According to ML-r2SCAN meta-GGA, the interface between crystalline RuW and a-HfO₂ (remark: a learned potential made the glass; this method failed a lab check) has an effective work function of 4.22 eV.
At the ML-r2SCAN meta-GGA level, the interface between AuBe and a-ZrO₂ (remark: a learned potential made the glass; this method failed a lab check) shows an effective work function of 3.91 eV.
According to ML-r2SCAN meta-GGA, the interface between Mg₃Ir and a-HfO₂ (remark: a learned potential made the glass; this method failed a lab check) has an effective work function of 3.31 eV.
At the ML-r2SCAN meta-GGA level, the interface between Y₃Au and a-HfO₂ (remark: a learned potential made the glass; this method failed a lab check) shows an effective work function of 3.28 eV.